# A fitted model's guesses (not simulated directly)

Q: What does ML-r2SCAN+U give for Zn$_2$Fe$_2$Au$_5$F$_{22}$ (No. 6)?
A: The effective mass of holes is 11.0 mₑ.

Q: What does ML-r²SCAN give for the (10-1) surface of Y3NiPd2 (P21/m)?
A: The electron work function is 3.10 eV.

Q: What does ML-r2SCAN+rVV10 with HSE06 band edges give for triclinic HfZrO$_4$(101) [baddeleyite (-101)] covered by YH$_2$(111), coincidence cell 2 (remark: this method failed a lab check)?
A: The φ$_{Bn}$ is 0.77 eV.

Task: estimate the ML-r²SCAN result for MgPdCuAg (Pmmn).
Answer: predicted bandgap energy 0.00 eV

Task: estimate the ML-r²SCAN result for the (001) facet of TiGa$_3$Si$_2$ (No. 25).
Answer: electron work function 4.28 eV

Task: estimate the ML model of the study of a defect (r2SCAN, against HSE06's band edges, with one trapped carrier's self-interaction removed) result for Sm on Pb's site in Ra3Ca3Pb2O10 (Cmm2) (remark: further charges may be stable).
Answer: E$_{form}$ (mid-gap Fermi level, growth conditions favoring the defect) 0.92 eV

Q: What does ML-r²SCAN give for N-terminated diamond(110) with a Eu overlayer?
A: The interfacial energy is 3.54 J m-2.

Task: estimate the ML-HSE06 result for a Te-on-O antisite defect in C$_8$H$_8$Br$_2$N$_2$OSTe (No. 2) (remark: further charges may be stable).
Answer: (0/+1) CTL above the VBM 0.52 eV

Task: estimate the ML-r²SCAN result for La$_6$Rh$_3$Pd (No. 11).
Answer: predicted bandgap energy 0.00 eV

Task: estimate the ML-r²SCAN result for Mg$_8$CuIr$_9$Pt$_{14}$ (No. 1).
Answer: plasma frequency ω$_p$ 3.06 eV

Task: estimate the ML model of a dielectric-dependent hybrid + spin-orbit coupling result for β-(Al$_x$Ga$_{1-x}$)$_2$O$_3$ (x = 0.125)/β-Al$_{0.75}$In$_{0.5}$Ga$_{0.75}$O$_3$ on β-AlIn$_{0.25}$Ga$_{0.75}$O$_3$(010) (remark: this method failed a lab check).
Answer: hole barrier from β-Al$_{0.25}$Ga$_{1.75}$O$_3$ into β-Al$_{0.75}$In$_{0.5}$Ga$_{0.75}$O$_3$ -0.04 eV

Q: What does ML-r2SCAN and r2SCAN+rVV10 give for SrScAsS (No. 14)?
A: The high-frequency relative permittivity is 8.2.

Task: estimate the ML model of a learned potential result for amorphous As64Mg21Sr15 oxide.
Answer: density ρ 3.75 g/cm³

Task: estimate the ML-r²SCAN result for AlGaSb$_2$(001) with a TaIr overlayer.
Answer: interfacial energy 0.94 J m-2

Task: estimate the ML-HSE06 + spin-orbit coupling result for Al$_x$Ga$_{1-x}$Sb (x = 0.9375)/In$_{0.4375}$Ga$_{0.5625}$As$_{0.5}$Sb$_{0.5}$ on InP(110) (remark: this method failed a lab check).
Answer: electron barrier from Al$_{0.9375}$Ga$_{0.0625}$Sb into In$_{0.4375}$Ga$_{0.5625}$As$_{0.5}$Sb$_{0.5}$ -0.35 eV

Q: What does ML-HSE06 give for Ca$_3$SiO$_5$ (No. 140)?
A: The high-frequency relative permittivity is 3.08.

Q: What does ML-r2SCAN+D3 give for non-crystalline As$_{28}$Se$_{13}$Te$_{59}$ (remark: a learned potential made the glass)?
A: The ΔE$_f$ is 0.10 eV atom⁻¹.

Task: estimate the ML-r²SCAN result for Ta$_7$Ga$_{14}$Si$_7$PdPt$_3$ (No. 160).
Answer: plasma frequency ω$_p$ 2.65 eV

Task: estimate the ML-r2SCAN+rVV10 result for amorphous As8Ag7Se85 (remark: a learned potential made the glass).
Answer: energy of formation 0.08 eV atom⁻¹

Q: What does ML-r2SCAN with hybrid band edges give for amorphous AlPrO$_3$ in contact with 4H-SiC (remark: a learned potential made the glass; this method failed a lab check; 4f levels left out)?
A: The conduction band offset (AlPrO$_3$ minus 4H-SiC) is 0.72 eV.

Task: estimate the ML-HSE06 result for BeTiO$_3$ (No. 161).
Answer: predicted bandgap energy 4.89 eV

Task: estimate the ML-r2SCAN+rVV10 result for non-crystalline Al$_{0.37}$Si$_{0.3}$La$_{0.18}$Y$_{0.15}$O$_{1.65}$ (remark: a learned potential made the glass).
Answer: E 95 GPa

Q: What does ML-r2SCAN with HSE06 band edges give for α-Ga$_2$O$_3$(0001) with a HfAl$_3$ overlayer (remark: this method failed a lab check)?
A: The φ$_{Bn}$ is -0.06 eV.

Q: What does ML-r²SCAN give for LaHf3N5 (I4/m)?
A: The E$_f$ is -1.82 eV atom⁻¹.

Task: estimate the ML-r²SCAN result for RbBaNpO$_4$ (No. 107).
Answer: E$_f$ -2.98 eV atom⁻¹

Q: What does ML-HSEsol give for Mg$_{31}$SiSe$_{24}$S$_8$ (No. 35)?
A: The predicted bandgap energy is 1.92 eV.

Q: What does ML-r²SCAN give for the (100) facet of Al$_2$O(PO$_4$) (No. 141)?
A: The H$_2$O adsorption energy using the regularized-restored SCAN (r²SCAN) functional is -1.33 eV.

Task: estimate the ML-r2SCAN+rVV10 result for AlGe2Se (P63/mmc).
Answer: effective mass of holes 0.39 mₑ

Q: What does ML-r2SCAN+rVV10 with HSE06 band edges give for scheelite-structured SrMoO$_4$(112) with a Ta(110) overlayer?
A: The φ$_{Bn}$ is 0.74 eV.

Q: What does an ML model of the study of adsorption in HSE06+D4 (starting from r2SCAN's structures) give for the (10-1) facet of C$_7$H$_{15}$NO$_5$ (No. 4)?
A: The energy change on oxygen adsorption using the HSE06 hybrid functional with Grimme's D4 dispersion is 2.86 eV.

Task: estimate the ML-r2SCAN+rVV10 with HSE06 band edges result for an I dopant on a Te site in CsLiTe (No. 129) (remark: further charges may be stable).
Answer: (0/+1) CTL above the VBM 2.87 eV

Q: What does ML-r²SCAN give for Sr3YFeN4 (P-1)?
A: The bulk modulus B is 81 GPa.